These calculated values have been blurred a little, so none is exact.

This section concerns a nearest-neighbor Sc_Hf–Ga_Hf pair in HfZrO4 (HZO) (Pc, monoclinic, ordered alloy structure), whose pair binding energy (Fermi energy at mid-gap, > 0 is attractive) in approximate hybrid DFT (HSE06) is about 0.09 eV.
The approximate DFT (r2SCAN) result for the grain boundary segregation free energy of a solid solution of scandium in molybdenum at a temperature of 500 K is -0.5 eV.
The entry for indium replacing germanium or silicon at the interface between the Ge layer and the Si0.25Ge0.75(001) substrate (sheet concentration of 1.59×10¹⁴ atoms/cm²) (remark: the alloy is an ordered stand-in) records the approximate DFT (r2SCAN) interface segregation energy E_seg with respect to bulk Ge as 0.1 eV.
With the approximate hybrid DFT (HSE06) functional, the pair binding energy (Fermi level at the host's own trapped hole's level, > 0 is attractive) for a nearest-neighbor Sr_La–Si_La pair in hexagonal lanthana (remark: the host may rearrange around Si_La–Sr_La(+2); the host may rearrange around Sr_La(+1)) works out to about 1.02 eV.
Note that the approximate DFT (r2SCAN) interface segregation energy E_seg with respect to bulk Si for Li in an interfacial interstitial site of the Si0.75Ge0.25/Si(110) heterostructure (sheet concentration of 0.6×10¹⁴ atoms/cm²) (remark: the alloy is an ordered stand-in) is about -0.1 eV.
Estimated pair binding energy ((Ga_Al-v_Al) (q = -2) from Ga_Al (q = 0) + v_Al (q = -2), > 0 is attractive) for Ga on Al's site next to a vacancy of Al in α-Al2O3 (R-3c) (remark: Ga_Al–v_Al can rearrange into a lower defect; v_Al can rearrange into a lower defect) (approximate DFT (r2SCAN)): -0.06 eV.
The double donor level (2+/+) above Ev obtained with approximate PBE0 for Sn on In's site next to a vacancy of Ga in InGaZnO4 (P2/m, an ordered alloy) (remark: Sn_In–v_Ga(+2) can rearrange into a lower defect; the host may rearrange around Sn_In–v_Ga(+2); the host may rearrange around Sn_In–v_Ga(+1)) is 0.42 eV.
We consider tetragonal BaSrTi2O6(100) [perovskite (110)] with a tetragonal CuAlS2(101) overlayer, for which the approximate r²SCAN+rVV10 interfacial work of separation is 1.55 J m⁻².
Here the migration energy along [0 0 1] for interstitial W diffusion in ZrSiO4 (zirconium silicate) (I4_1/amd, tetragonal, zircon-type, q=+2, unpaired electrons: 2) (remark: If the spin changes on the way, to 0 unpaired electrons, the barrier in r2SCAN could be as low as 0.99 eV; If the spin changes on the way, to 0 unpaired electrons, the barrier in HSE06 could be as low as 1.05 eV) is given by approximate hybrid DFT (HSE06) as about 1.1 eV.
Checked the approximate hybrid DFT (HSE06) migration barrier in the (0 0 1) plane for interstitial W diffusion in AlN (aluminum nitride) (P6_3mc, hexagonal, wurtzite, q=+2, unpaired electrons: 2) and got 2.3 eV.
The approximate hybrid DFT (HSE06) number for the pair binding energy (neutral defects, > 0 is attractive) of a nearest-neighbor F_C–B_C pair in 4H-silicon carbide (P6_3mc, hexagonal) is about 2.5 eV.
In the case of a nearest-neighbor C_P–C_P pair in zinc-blende indium phosphide (remark: the host may rearrange around C_P–C_P(0)), the metastable donor level (+/0) above Ev from approximate DFT (r2SCAN) is 0.6 eV.
Modelling Ar migration by the interstitial mechanism in La2O3 (P-3m1, hexagonal, charge 0) with approximate hybrid DFT (HSE06), one finds that the migration barrier in the (0 0 1) plane is about 0.47 eV.
For the pair binding energy (Fermi energy at the valence band edge, > 0 is attractive) of a nearest-neighbor Sn_Ge–B_Ge pair in zinc-blende SiGe (F-43m, cubic, ordered alloy structure) (remark: B_Ge–Sn_Ge(-1) can rearrange into a lower defect; Sn_Ge(0) can rearrange into a lower defect), approximate hybrid DFT (HSE06) yields 0.17 eV.
Our approximate DFT (r2SCAN) estimate of the metastable donor level (+/0) above Ev for a nearest-neighbor H_i–H_i pair in theta-aluminum oxide is about 1.20 eV.
